# Neural-network predictions

ML-r²SCAN with HSE06's shift run on amorphous Zr68Ba32 oxide (remark: a learned potential made the glass; this method failed a lab check) finished: predicted Tauc gap = 5.23 eV
ML-r²SCAN with HSE06's shift run on melt-quenched amorphous Sb43Te35W22 (remark: a learned potential made the glass; this method failed a lab check) finished: predicted Tauc gap = 0.89 eV
ML-r²SCAN with HSE06's shift run on amorphous Si85Mo15 oxide (remark: a learned potential made the glass; this method failed a lab check) finished: predicted Tauc gap = 4.77 eV
ML-r²SCAN with HSE06's shift run on melt-quenched amorphous Ga29Ge39Se32 (remark: a learned potential made the glass; this method failed a lab check) finished: predicted Tauc gap = 0.85 eV